Estimates from a network trained on simulations (not first-principles results)

Mg3Ta2ZnS9 in P-3c1
functional: ML-r²SCAN
ε(0): 33

La₃B₂N₃ in P2/m, No. 10, neutral missing N atom (v_N), N-rich
functional: ML-r²SCAN
energy of formation: 3.0 eV

Co₂Li₂Te₃Se in C2, No. 5
functional: ML-r²SCAN+rVV10
electron effective mass: 1.2 m0

Mg-Al compound MgAl₅ in Cmcm, No. 63, (001)-oriented surface
functional: ML-r²SCAN
work function φ: 4.0 eV

amorphous Ag₆Ge₁₈Te₇₆
functional: ML-r²SCAN+rVV10
remark: a learned potential made the glass
dens.: 5.8 g/cm3

HgAs₄Te₃ in P2/c, No. 13, (010)-oriented surface
functional: ML-r²SCAN
work function φ: 4.6 eV

Be₂Ba₈GeSi₅B₄O₂₈ in P1, No. 1
functional: ML-r²SCAN
optical permittivity ε_opt: 3.0

monolayer WSe₂ on a NbC(100) electrode
functional: ML-r²SCAN+rVV10 with HSE06 band edges
remark: this method failed a lab check
n-SBH: 0.4 eV

lanthanum nickel boride (LaNiB₄) in Pbam, No. 55
functional: ML-r²SCAN
predicted VBM–CBM gap: 0.0 eV

La-Ir-Pd compound LaIr₂Pd₂ in I4/mmm, No. 139
functional: ML-r²SCAN
resistivity ρ at 300 K: 31 uOhm cm

yttrium indium telluride (Y₃In₂Te₆) in R3̄m, No. 166, (0001)-oriented surface
functional: ML-RPBE
RPBE adsorption energy of COOH: 0.3 eV

Nd-Zn-Ga-Ni compound Nd₂ZnGa₂Ni in P4, No. 75
functional: ML-r²SCAN
unscreened plasma frequency: 2.7 eV

molybdenum nitride (MoN) in I4₁/amd, No. 141, (112)-oriented surface
functional: ML-RPBE
RPBE adsorption energy of CH₃: 0.2 eV

lithium neodymium tungsten oxide (Li₃Nd₃W₂O₁₂) in Ia3̄d, No. 230, (110)-oriented surface
functional: ML-r²SCAN
remark: 4f levels left out
valence band maximum below the vacuum level: 5.5 eV

thorium molybdenum gallium carbide (ThMo₂Ga₂C) in P4/mmm, No. 123
functional: ML-r²SCAN+rVV10
bulk modulus B_0: 179 GPa

Li2Co2(SO4)3 in P31c
functional: ML-r²SCAN+U
electron effective mass: 33 m0

CuC₃NH₄I bilayer
functional: ML-r²SCAN+rVV10
remark: this method failed a lab check
energy per unit area required to separate the layers: 0.22 J/m2

Pm-3m RuAl(110) on P63/mmc ScAl3C3(0001), fit 2
functional: ML-r²SCAN+rVV10 with HSE06 band edges
remark: this method failed a lab check
n-SBH: 0.7 eV

beryllium fluoride (BeF₂) in I4₁/a, No. 88, missing F atom (v_F)
functional: ML-DD-RSH-CAM
remark: further charges may be stable
(+/0) CTL above the VBM: 8.9 eV

La4(SO4)Te in P213
functional: ML-r²SCAN
average linear thermal expansivity at T = 300 K: 11 ppm/K

Fe-Au-Ga compound FeAuGa in P6̄m2, No. 187
functional: ML-r²SCAN
resistivity ρ at 300 K: 23 uOhm cm

ZnAl₂Y₂Ca₂Si₁₂Ge in Amm2, No. 38
functional: ML-r²SCAN
unscreened plasma frequency: 3.8 eV

nickel zinc gallium telluride (Ni₃ZnGaTe₅) in Immm, No. 71
functional: ML-r²SCAN, quasi-harmonic to first order
mean linear thermal expansion coefficient at 300 K from r2SCAN: 14 ppm/K

monolayer ZrNCl on CoSi2(110)
functional: ML-r²SCAN+rVV10
work of adhesion W_adh for rigid separation: 0.3 J/m2